Properties predicted by machine learning for real and hypothetical materials:

Immm LiC (011) on top of F4̄3m AlSb (110)
functional: ML-r2SCAN+rVV10 with HSE06 band edges
valence offset (film less substrate): -3.2 eV

Pnma CaSnO₃ (010) on top of Pnma ScAlO₃ (110)
functional: ML-r2SCAN+rVV10 with HSE06 band edges
valence offset (film less substrate): 0.0 eV

Fm3̄m ZrO₂ (110) on top of I4̄ Cu₂ZnSnS₄ (100), fit 2
functional: ML-r2SCAN+rVV10 with HSE06 band edges
valence offset (film less substrate): -2.1 eV

Fm-3m RbF(100) on Fm-3m Mg2Ge(111)
functional: ML-r2SCAN+rVV10 with HSE06 band edges
valence offset (film less substrate): -6.7 eV

P6₃/mmc K₃P (101̄0) on top of Pnma Ba₃GeO (010)
functional: ML-r2SCAN+rVV10 with HSE06 band edges
valence offset (film less substrate): -0.7 eV

C2/c Rb₂PaF₇ (001) on top of Fd3̄m Si (110)
functional: ML-r2SCAN+rVV10 with HSE06 band edges
valence offset (film less substrate): -5.3 eV

R3̄m Sb₂Te₃ (0001) on top of P4/nmm ThOSe (001)
functional: ML-r2SCAN+rVV10 with HSE06 band edges
valence offset (film less substrate): 1.2 eV

P63/mmc AgAlO2(10-10) on Fm-3m Li2Se(111)
functional: ML-r2SCAN+rVV10 with HSE06 band edges
valence offset (film less substrate): -1.6 eV

P2₁/c As₂Se₃ (010) on top of Fd3̄m Si (100)
functional: ML-r2SCAN+rVV10 with HSE06 band edges
valence offset (film less substrate): -0.3 eV

Pna21 ZnGeN2(100) on Fd-3m Ge(100), fit 3
functional: ML-r2SCAN+rVV10 with HSE06 band edges
valence offset (film less substrate): -2.0 eV

I4/mmm Ba2ZrS4(001) on Cmcm TlI(010)
functional: ML-r2SCAN+rVV10 with HSE06 band edges
valence offset (film less substrate): -0.1 eV

Pnma Ca₂Ge (001) on top of R3̄m MgAl₂Se₄ (0001)
functional: ML-r2SCAN+rVV10 with HSE06 band edges
valence offset (film less substrate): 2.1 eV